Estimated by a model fitted to DFT

ML-r2SCAN+rVV10 predicts that P63/mmc AgCoO2(10-10) on Fm-3m CoO(100) has a separation work of 1.2 J/m^2.
ML-r2SCAN+rVV10 gives a film of Cu(111) on PbS(111) (remark: this method failed a lab check: work of separation) a separation work of 0.7 J/m^2.
ML-r2SCAN+rVV10 gives a film of RuB$_{2}$(001) on ScSi(001) a separation work of 3.3 J/m^2.
ML-r2SCAN+rVV10 predicts that a film of NbAs(001) on Zr$_{3}$Te(100) has a separation work of 3 J/m^2.